# Values estimated by a neural network (not first-principles results)

With ML-HSE06 on a learned potential's paths, we obtain for lanthanum vacancy migration in La₃N₄H₃ (R3m) (ion charge: 2, path: the easiest) a migration barrier Em of 1.51 eV. With ML-r²SCAN on a learned potential's paths, we obtain for iridium hopping between interstitial positions in intermetallic BaIr₂Ga₂ (Fddd) (path: the easiest) a migration barrier Em of 1.30 eV. Calculations on S migration by the interstitial mechanism in CoTiS2 (Pnma) (path: the easiest) with ML-r²SCAN on a learned potential's paths yield a migration barrier Em of 0.62 eV. Calculations on oxygen hopping between interstitial positions in V₃Sr₂P₃O₁₆ (P3₁21) (path: the easiest) with ML-r²SCAN+U on a learned potential's paths yield a migration barrier Em of 0.67 eV. Calculations on strontium vacancy migration in Sr₆CuGe₃Ir₂ (Fm3̄m) (path: the easiest) with ML-r²SCAN on a learned potential's paths yield a migration barrier Em of 0.54 eV. Calculations on germanium vacancy migration in strontium zinc germanide (Sr₂ZnGe₃) (P6₃/mmc) (path: the easiest) with ML-r²SCAN on a learned potential's paths yield a migration barrier Em of 0.98 eV. Calculations on germanium hopping between interstitial positions in zirconium monogermanide (Pnma) (path: the easiest) with ML-r²SCAN on a learned potential's paths yield a migration barrier Em of 0.54 eV. With ML-HSE06 on a learned potential's paths, we obtain for manganese vacancy migration in nickel manganese oxide (Ni₆MnO₈) (Cmmm) (ion charge: 2, path: the easiest) a migration barrier Em of 2.12 eV.